Estimates from a network trained on simulations for real and hypothetical materials:

Crystal & Method & Interfacial energy σ [J/m²] \\
\hline
TiNi/InGaAs$_{2}$(001) & ML-r2SCAN & 0.1 \\
Li/GaAs(110) & ML-r2SCAN & -2.9 \\
Y$_{2}$C/Si(110), with interfacial In & ML-r2SCAN & -0.3 \\
Eu/diamond(110) & ML-r2SCAN & 3.4 \\
Nb$_{3}$Sn/GaN(0001) & ML-r2SCAN & 0.6 \\
ZrNi$_{3}$/β-Ga$_{2}$O$_{3}$(100) & ML-r2SCAN & -1.0 \\
ScRu/H-terminated diamond(110) & ML-r2SCAN & 0.5 \\
Ni$_{2}$Si/AlAs(001) & ML-r2SCAN & 1.5 \\
WC/GaP(110) & ML-r2SCAN & 2.4 \\
Ti$_{3}$Rh$_{5}$/β-Ga$_{2}$O$_{3}$(100) & ML-r2SCAN & -0.4 \\
ScNiSi/4H-SiC(0001) & ML-r2SCAN & 1.7 \\
TiAl$_{3}$/InGaP$_{2}$(001) & ML-r2SCAN & 0.6 \\
LaRu$_{2}$/AlGaAs$_{2}$(001) & ML-r2SCAN & -1.3 \\
ScPt$_{3}$/Si(100), with interfacial La & ML-r2SCAN & -0.5 \\
Lu on ZnO(0001) & ML-r2SCAN & -7.1 \\
Ni$_{2}$In$_{3}$/Si(100) & ML-r2SCAN & 0.7 \\
YNi3 on In2AsP(110) & ML-r2SCAN & -0.5 \\
CaBi$_{2}$/3C-SiC(100) & ML-r2SCAN & 1.5 \\
Sc5Si3 on AlGaSb2(001) & ML-r2SCAN & 0.1 \\
Mo3S4 on Si(111), with segregated F & ML-r2SCAN & -0.5 \\
TiC on 4H-SiC(0001) & ML-r2SCAN & 1.2 \\
Nb$_{3}$Pb/InP(110) & ML-r2SCAN & 0.1 \\
NbSi2 on diamond(001) & ML-r2SCAN & 4.4 \\
Ti$_{3}$Rh$_{5}$/AlP(110) & ML-r2SCAN & 0.7 \\
MoSi$_{2}$/ZnO(0001) & ML-r2SCAN & -0.4 \\
RuSb/Cd$_{2}$SeTe(110) & ML-r2SCAN & 0.7 \\
VPt$_{3}$/AlAs(001) & ML-r2SCAN & 0.1 \\
PdPb$_{2}$/O-terminated diamond(110) & ML-r2SCAN & 1.7 \\
TiAl/ZnTe(110) & ML-r2SCAN & 0.8 \\
ZrNi/ZnTe(001) & ML-r2SCAN & 0.3 \\
Ti3SiC2 on 4H-SiC(0001) & ML-r2SCAN & 0.4 \\
PdCu on O-terminated diamond(111) & ML-r2SCAN & -1.1 \\